Calculated results with some random noise added

[approximate HSE06] monoclinic HfO2, F_O-N_i pair (remark: F_O–N_i can rearrange into a lower defect; N_i can rearrange into a lower defect): binding energy evaluated at the host's own trapped hole's level = -0.6 eV
[approximate HSE06] bixbyite Y2O3, Ca on Y's site next to N on O's site: CBM-referenced depth of ε(-1/-2) = 2.87 eV
[approximate HSE06] Hf0.5Zr0.5O2 in hafnia's polar orthorhombic form, with Hf and Zr in alternate (001) planes, Ga on Hf's site next to Si on Hf's site (remark: the host may rearrange around Ga_Hf–Si_Hf(+1)): ε(+1/0) above the valence band maximum = 0.48 eV
[approximate HSE06] cubic diamond (C), carbon interstitial beside substitutional boron on the carbon sublattice: energy of the 0/-1 transition below the conduction band bottom = 2.53 eV